Estimates for ideal, clean interfaces

| compound | method | remark | separation work [J/m²] |
|---|---|---|---|
| Im-3m Nb(100) on Fm-3m Cu(100) | estimated r2SCAN+rVV10 | - | 3.3 |
| Nb3Pt(110) (Pm-3n)/TlCl(100) (Pm-3m) stack | estimated r2SCAN+rVV10 | this method failed a lab check: work of separation | 1.4 |
| Nb5Te4(110) (I4/m)/Bi4Se3(0001) (R-3m) stack | estimated r2SCAN+rVV10 | - | 0.4 |
| Hf3Al3C5(0001) (P63/mmc)/Li(111) (Im-3m) stack | estimated r2SCAN+rVV10 | - | 1.7 |